The following values are all machine-learning estimates of the named functional's results, rather than calculations or measurements. Some random noise has been added.

Applied to the Cd(0001)/Al-terminated AlB2(0001) interface with H at an areal density of 9.2 nm^-2 (remark: this method has passed no lab check, and failed one on pairs that react), ML-estimated r²SCAN+rVV10 gives the work of adhesion (energy per area to part the interface into relaxed surfaces, leaving the impurity where the energy is lower) as 0.74 J/m2.
The ML-estimated r²SCAN+rVV10 prediction for the relaxed work of separation (cost per unit area of detaching the film, with the impurity on the more favourable face) of the Ag(111)/C-terminated WC(0001) interface after the addition of a sheet density of 9.8e14 N atoms per cm² (remark: this method has passed no lab check, and failed one on pairs that react) is about 1.41 J/m2.
Going by ML-estimated r²SCAN+rVV10, the film-substrate work of separation (including relaxation, with the impurity remaining on the surface where it is more stable) for La(111) in contact with PdSi(011) across an interface containing Mg at a dose of 3.4e14 cm^-2 (remark: this method has passed no lab check, and failed one on pairs that react) should be 2.9 J/m2.
For a system consisting of the Sb(0001)/La2SiO5(100) boundary decorated with 1.0e15 C atoms per square centimetre (remark: not checked against measurements), the ML-estimated r2SCAN relaxed adhesion energy (work per area to split the interface, minimized over which surface keeps the impurity) is 0.19 J/m2.
When the Mg(0001)/LiF(110) interface with 9.0e14 N atoms per square centimetre (remark: this method failed a lab check: a work of adhesion's change between two substrates) is treated with ML-estimated r²SCAN+rVV10, the relaxed adhesion energy (work per area to split the interface, minimized over which surface keeps the impurity) is 0.57 J/m2.
The value we adopt for the ML-estimated r2SCAN relaxed adhesion energy (work per area to split the interface, minimized over which surface keeps the impurity) of the Co(0001)/CaF2(111) stack with 5.2e14 atoms/cm² of H between the layers (remark: not checked against measurements) is about 0.3 J/m2.
The ML-estimated r²SCAN+rVV10 data give the work of adhesion (energy per area to part the interface into relaxed surfaces, leaving the impurity where the energy is lower) for Re(0001) on La2SiO5(-101) with Mg at 4.1 atoms per nm² between them (remark: this method failed a lab check: a work of adhesion's change between two substrates) as about 1.3 J/m2.
For reference, the ML-estimated r2SCAN relaxed separation work (lower of the values for leaving the impurity on the film or on the substrate) for the interface between In(101) and Ta-terminated TaB2(0001) containing H impurities at 1.2e15 cm⁻² (remark: not checked against measurements) is 0.6 J/m2.
Here the relaxed work of separation for TiN(001) bonded to Ta2C(01-11) with S at a coverage of 0.12 ML in between (remark: not checked against measurements) is given by ML-estimated r2SCAN as about 0.26 J/m2.
For Tl(0001) on Ti2N(110) with a sheet density of 8.6e14 B atoms per cm² trapped beneath the film (remark: not checked against measurements), we find the ML-estimated r2SCAN work of separation (relaxed, with the impurity staying on whichever surface gives the lower energy) to be about 1.4 J/m2.
We consider N-terminated Ta2N(11-21) covered first with C at a coverage of 1.25 ML and then with Ca(111) (remark: not checked against measurements), for which the ML-estimated r2SCAN work of adhesion (energy per area to part the interface into relaxed surfaces, leaving the impurity where the energy is lower) is about 0.6 J/m2.
The ML-estimated r2SCAN prediction for the work of separation (relaxed separated slabs minus the joined interface, per unit area, with the impurity on its preferred side) of Sr(001) on YSi(010) with O at a coverage of 1/2 ML trapped beneath the film (remark: not checked against measurements) is 1.0 J/m2.
For reference, the ML-estimated r²SCAN+rVV10 interfacial work of separation (both surfaces relaxed, impurity retained by the one that binds it more strongly) for a film of Pt3Sn(111) on V-terminated VB2(0001) with O at 0.81 monolayer coverage at the interface (remark: this method has passed no lab check, and failed one on pairs that react) is 0.9 J/m2.
Entry for Pd(111) deposited over Mg impurities at 7.8e14 cm⁻² on MoB(112) (remark: not checked against measurements): ML-estimated r2SCAN relaxed separation work (lower of the values for leaving the impurity on the film or on the substrate) = about 2.0 J/m2.
Method: ML-estimated r²SCAN+rVV10; property: relaxed work of adhesion; structure: an interface holding S impurities at 1.3e15 cm⁻² between Ag(111) and NiGe(111) (remark: this method has passed no lab check, and failed one on pairs that react); value: about 0.9 J/m2.
[ML-estimated r²SCAN+rVV10] The relaxed separation work for Ir(111) on KCl(001) with 0.60 ML of C where the two meet (remark: this method failed a lab check: a work of adhesion's change between two substrates) is 0.45 J/m2.
Note that the ML-estimated r2SCAN relaxed film-substrate work of separation for In(101) on baddeleyite-type ZrO2(111) with 13.5 atoms/nm² of H between them (remark: not checked against measurements) is 0.02 J/m2.
